Estimates for ideal, clean interfaces

At the ML-estimated r2SCAN+rVV10 level, SnWO₄(010) with an Os(101̄0) overlayer (remark: this method failed a lab check: work of separation) shows an ideal work of separation of 1.38 J m⁻².
According to ML-estimated r2SCAN+rVV10, SrF₂(110) with a MoN(101̄0) overlayer (remark: this method failed a lab check: work of separation) has an ideal work of separation of 0.85 J m⁻².